Estimates, from a fitted model

Table. ML-estimated volume per atom [Å³].
Ba₆Mg₂₃Au₂ intermetallic: 29.1
P₂C₁₂Se₂F₂₁: 13.95
cesium dysprosium chloride (Cs₃DyCl₆): 38.1
potassium terbium iodide (K₃Tb₂I₉): 42.6
GaK9S6: 29.9
NaMgH₂O₇N₃: 11.43
H₅CoBr₄C₄O₂: 16.45
Na₂NiP₄H₆I₄O₃: 21.0
potassium magnesium hydride (K₃MgH₄): 19.76
K₂Si₂Sb₃: 32.3
BaAl2H2: 18.56
InCeO2: 17.50
cesium dysprosium thallium sulfide (CsDy₂Tl₃S₅): 28.2
Mn₃SO₆: 12.40
tantalum manganese sulfide (TaMnS₃) (Pm3̄m): 18.14
Ba₇GeNb₄O₂₀Sr: 15.84
CuH2: 7.43
GaPrPd intermetallic: 21.0
niobium gallium cobalt oxide (NbGaCo₂O₆): 10.58
barium iron fluoride (BaFe₂F₈): 13.61
Nd₃HfBi₅ intermetallic: 28.7
Sr0.9955Pr0.003Ti0.8Ru0.2O3: 11.96
Mg₃NBi: 17.04
GeSe₁.₄O₀.₆: 24.3
gadolinium nickel iodide (Gd₇NiI₁₂) (R3̄): 37.0
CeIr₃Ta₂ intermetallic: 17.69
P-1 TiI4O12: 14.66
AgNbGe₃O₉: 13.73
V₂IO: 17.58
TaTi7SiB6: 11.68
FeSn(SeCO)₄: 21.9
Pd₀.₃Ni₀.₇ intermetallic: 12.22